Estimates, from a fitted model

# ML-estimated C11 [GPa]; ML-estimated heat of formation [eV/atom]
sodium iron fluoride NaFe₂F₇: 92 -2.7
hafnium tin nitride Hf₅Sn₀.₆N₂.₄: 313 -1.3
Fe-Cu compound Fe₀.₉₅Cu₀.₀₅: 213 0.04
cesium hexabromoselenate: 19.3 -1.1
gallium monoxide: 140 -2.0
Nb0.67Ni2.33: 301 -0.29
rubidium hexabromoplatinate: 20.5 -1.2
Co₃Cu₅SiSn₇: 182 -0.11